Estimates for ideal, clean interfaces

R-3c Ni3C(10-14) on P6422 TaSi2(10-10) was studied in ML-r2SCAN+rVV10, where its work per unit area to separate the interface into two free surfaces equals 5.1 J/m^2. Within ML-r2SCAN+rVV10, Pnnm CuSe2(001) on I4/mmm TaNi2(001) is found to have a work per unit area to separate the interface into two free surfaces of 3.2 J/m^2. Within ML-r2SCAN+rVV10, KNdTe₂(10-11) on a CaCd₂As₂(10-11) substrate is found to have a work per unit area to separate the interface into two free surfaces of 0.5 J/m^2. Within ML-r2SCAN+rVV10, LiNbO₂(0001) on a LaCuO₂(11-20) substrate is found to have a work per unit area to separate the interface into two free surfaces of 1.3 J/m^2. Within ML-r2SCAN+rVV10, I4/m Zr5Te4(110) on C2/m HgCdO2(11-1) (remark: this method failed a lab check: work of separation) is found to have a work per unit area to separate the interface into two free surfaces of 1.8 J/m^2. Within ML-r2SCAN+rVV10, I4/mcm W2B(101) on P21/c LaTaO4(001) (remark: this method failed a lab check: work of separation) is found to have a work per unit area to separate the interface into two free surfaces of 2.1 J/m^2. Within ML-r2SCAN+rVV10, PdHg(101) on a SrAs(10-10) substrate (remark: this method failed a lab check: work of separation) is found to have a work per unit area to separate the interface into two free surfaces of 1.4 J/m^2. Na(110) on a rhombohedral LaAlO₃(11-20) substrate was studied in ML-r2SCAN+rVV10 (remark: this method failed a lab check: work of separation), where its work per unit area to separate the interface into two free surfaces equals 0.7 J/m^2. MgAu(100) on a TaON(11-1) substrate was studied in ML-r2SCAN+rVV10 (remark: this method failed a lab check: work of separation), where its work per unit area to separate the interface into two free surfaces equals 1.9 J/m^2. Within ML-r2SCAN+rVV10, TiW(111) [bcc (111)] on a Sr(0001) substrate is found to have a work per unit area to separate the interface into two free surfaces of 2.4 J/m^2. Within ML-r2SCAN+rVV10, TaTe₂(20-1) on a Nb₅Si₃(110) substrate is found to have a work per unit area to separate the interface into two free surfaces of 1.9 J/m^2. TaNi₂(110) on a Pt(111) substrate was studied in ML-r2SCAN+rVV10, where its work per unit area to separate the interface into two free surfaces equals 5.1 J/m^2. Fd-3m LiGa(111) on F-43m AlSb(111)A was studied in ML-r2SCAN+rVV10 (remark: this method failed a lab check: work of separation), where its work per unit area to separate the interface into two free surfaces equals 1.3 J/m^2. HfIr₃(111) on a NbPd₃(112) substrate was studied in ML-r2SCAN+rVV10, where its work per unit area to separate the interface into two free surfaces equals 5.3 J/m^2. P4/mmm NbIr(100) on Fm-3m NiSi2(111) was studied in ML-r2SCAN+rVV10, where its work per unit area to separate the interface into two free surfaces equals 4 J/m^2. Within ML-r2SCAN+rVV10, Os(0001) on an ilmenite-type CaSnO₃(10-14) substrate (remark: this method failed a lab check: work of separation) is found to have a work per unit area to separate the interface into two free surfaces of 1.7 J/m^2. Within ML-r2SCAN+rVV10, LiRhO₂(10-14) on a Ge₂ON₂(100) substrate is found to have a work per unit area to separate the interface into two free surfaces of 1.7 J/m^2. Within ML-r2SCAN+rVV10, P₂O₅(100) on a SnWO₄(010) substrate is found to have a work per unit area to separate the interface into two free surfaces of 0.2 J/m^2. Within ML-r2SCAN+rVV10, the B-ended AlB₂(0001)/Sr(111) interface (remark: this method has passed no lab check, and failed one on pairs that react) is found to have a reversible work per unit area to separate the interface into two free surfaces of 2.7 J/m^2. Within ML-r2SCAN+rVV10, RuAl(100) on a cubic SrZrO₃(100) substrate (remark: this method failed a lab check: work of separation) is found to have a work per unit area to separate the interface into two free surfaces of 2.9 J/m^2. Cu₃Au(111) on a LaBr₃(10-10) substrate was studied in ML-r2SCAN+rVV10 (remark: this method failed a lab check: work of separation), where its work per unit area to separate the interface into two free surfaces equals 0.4 J/m^2. NdS₂(010) on a GaAs(100) substrate was studied in ML-r2SCAN+rVV10, where its work per unit area to separate the interface into two free surfaces equals 1.1 J/m^2. Within ML-r2SCAN+rVV10, NbRh₃(110) on a PtAl(110) substrate is found to have a work per unit area to separate the interface into two free surfaces of 4.3 J/m^2. Within ML-r2SCAN+rVV10, Pnma SrNbO3(010) on Fd-3m LaRu2(100) is found to have a work per unit area to separate the interface into two free surfaces of 3.2 J/m^2. Within ML-r2SCAN+rVV10, P4/mmm FeNi(101) on Fm-3m KCl(100) (remark: this method failed a lab check: work of separation) is found to have a work per unit area to separate the interface into two free surfaces of 0.5 J/m^2. ScNi₂(100) on a ThS₂(011) substrate was studied in ML-r2SCAN+rVV10 (remark: this method failed a lab check: work of separation), where its work per unit area to separate the interface into two free surfaces equals 2 J/m^2. Within ML-r2SCAN+rVV10, InN(10-10) on a Ba₂ZnN₂(101) substrate is found to have a work per unit area to separate the interface into two free surfaces of 0.9 J/m^2. Within ML-r2SCAN+rVV10, the Ta-ended Ta₂N(0001)/RuAl(110) interface (remark: this method has passed no lab check, and failed one on pairs that react) is found to have a reversible work per unit area to separate the interface into two free surfaces of 5.4 J/m^2. Pnnm InS(010) on R-3m TlBiS2(10-14) was studied in ML-r2SCAN+rVV10, where its work per unit area to separate the interface into two free surfaces equals 1.1 J/m^2. Bi(0001) on CdF2(111) (fluorite structure) was studied in ML-r2SCAN+rVV10 (remark: this method failed a lab check: a work of adhesion's change between two substrates), where its reversible work per unit area to separate the interface into two free surfaces equals 0.4 J/m^2. NiB(111) on a HfGe₂(010) substrate was studied in ML-r2SCAN+rVV10, where its work per unit area to separate the interface into two free surfaces equals 3 J/m^2. Within ML-r2SCAN+rVV10, TaN(11-20) [P-6m2] on a Gd₂BiO₂(001) substrate is found to have a work per unit area to separate the interface into two free surfaces of 2.8 J/m^2.